Machine-learned estimates follow: all values approximate what the named method would give, and none is a calculation or measurement. Some random noise has been added.

The short answer is that the estimated HSE06 E_b (positive means attraction) for neutral defects for the Na(Mg)-Br(O) complex in MgO is about 6.05 eV.
What does estimated r2SCAN give for the dopant segregation energy (positive if the dopant prefers the semiconductor interior to every interface site) of the niobium/silicon(110) interface with one Au atom in an interstitial position (remark: an idealized interface)? -3.03 eV.
Our estimated r2SCAN estimate of the interface segregation energy for Se at a site normally held by Si at the interface that silicon(001) forms with amorphous niobium pentoxide (remark: an idealized interface; a learned potential made the glass) is about -2.2 eV.
The E_bind for neutral pair from neutral constituents (positive = bound) obtained with estimated HSE06 for a vacancy of O next to Fe on Sn's site in alpha-SnO (P4/nmm) is 1.0 eV.
In this work, the impurity-modified work of separation for the nickel monoaluminide (110)/β-YF3-structured yttrium fluoride (010) interface with 3.6e14 S atoms per square centimetre (remark: not checked against measurements) at the estimated r2SCAN level is 0.02 J/m^2.
The table lists the estimated r2SCAN segregation energy (best interface site versus semiconductor bulk, negative values favour pile-up) for a substitutional Ga atom placed at the Zr₅Ge₃-on-silicon(110) interface (remark: an idealized interface) as -0.7 eV.
The estimated r2SCAN+rVV10 relaxed interfacial work of separation for an overlayer of tungsten(110) on FeSi-structured rhodium silicide (001) with C at a coverage of 1/2 ML at the buried interface (remark: this method has passed no lab check, and failed one on pairs that react) is 2.9 J/m^2.
For the binding energy of an extra Ti atom on the monolayer and an added Li atom on top of the layer side by side in tungsten disulfide monolayer (remark: all defects neutral), estimated HSE06 yields about 1.2 eV.
If you need the association energy (neutral defects, positive if bound) for O on Ge's site next to interstitial S in zinc-blende SiGe (F-43m, an ordered alloy), estimated HSE06 gives about 3.12 eV.
Applied to the interface between silver(001) and tugarinovite-structured tungsten dioxide (111) containing 8.2e14 B atoms per square centimetre (remark: not checked against measurements), estimated r2SCAN gives the relaxed separation energy per unit area as 1.0 J/m^2.
If estimated r2SCAN is used for Pt at an interstitial site at the plane of contact between rhenium (hcp) and silicon(111) (remark: an idealized interface), the resulting segregation energy (minimum dopant energy over interface sites minus its energy within the semiconductor) is -2.83 eV.
Q: What is the estimated r2SCAN work of separation after relaxation for silver(111) on rock salt-structured vanadium nitride (001) with H at 7.2 atoms per nm² where the two meet (remark: not checked against measurements)? A: 0.74 J/m^2.
Next is amorphous Ta₀.₆Si₀.₄O₂.₃ on silicon(001) with Nb at an interstitial site at the interface (remark: an idealized interface; a learned potential made the glass), where estimated r2SCAN puts the segregation energy per atom (most stable interface position minus a position inside the semiconductor) at 0.31 eV.
What does estimated HSE06 give for the binding energy E$_{b}$ for neutral defects (positive if bound) of the Mn-O pair (MnSi–OSi) in zinc blende Si$_{0.5}$Ge$_{0.5}$ (atomically ordered alloy)? 1.8 eV.
For the minimum segregation energy (interface minus semiconductor interior, at the most favourable site) of Sb on the Ge sublattice at the TaMoN/germanium(001) interface (remark: an idealized interface), estimated r2SCAN yields about -1.0 eV.
For a system consisting of an interface between LaNi₃ and silicon(111) containing the F_i defect (remark: an idealized interface), the estimated r2SCAN segregation energy (minimum dopant energy over interface sites minus its energy within the semiconductor) is -2.37 eV.
Evaluating the best-site segregation energy (interface minus semiconductor interior) for an interstitial Ru atom at the interface of SiGe(001) with an overlayer of manganese monosilicide (FeSi type) (remark: an idealized interface) with estimated r2SCAN gives -2.31 eV.
